Predictions of a model fitted to DFT for materials that may not exist (not calculations).

ML-r2SCAN meta-GGA run on KPaCdP2O8 (P-3, no. 147) finished: vibrational free energy at 1000 K = -236 meV/atom
ML-r2SCAN meta-GGA run on Cu2ZnCr4S8 (R-3m) finished: vibrational free energy at 1000 K = -312 meV/atom
ML-r2SCAN+rVV10 run on CaAl2Se4 (P-3m1) finished: vibrational free energy at 1000 K = -375 meV/atom
ML-r2SCAN meta-GGA run on La3Al5HfSe14 (P321, no. 150) finished: vibrational free energy at 1000 K = -417 meV/atom
ML-r2SCAN meta-GGA run on V3Os20N6 (Fm-3m, no. 225) finished: vibrational free energy at 1000 K = -317 meV/atom
ML-r2SCAN+U run on CoP2O7 (Pm-3, no. 200) finished: vibrational free energy at 1000 K = -149 meV/atom
ML-r2SCAN meta-GGA run on Ca7Cd4Au2O14 (P1, no. 1) finished: vibrational free energy at 1000 K = -274 meV/atom
ML-r2SCAN+rVV10 run on C22H28N4O6 (P-1, no. 2) finished: vibrational free energy at 1000 K = 44 meV/atom
ML-r2SCAN+rVV10 run on Rb2K4CdP2Te (P4/mmm, no. 123) finished: vibrational free energy at 1000 K = -531 meV/atom
ML-r2SCAN meta-GGA run on Ta3In3C (P222, no. 16) finished: vibrational free energy at 1000 K = -395 meV/atom
ML-r2SCAN+rVV10 run on CsNbSe (Cm) finished: vibrational free energy at 1000 K = -500 meV/atom
ML-r2SCAN meta-GGA run on Ca2AgCl6 (P-1) finished: vibrational free energy at 1000 K = -422 meV/atom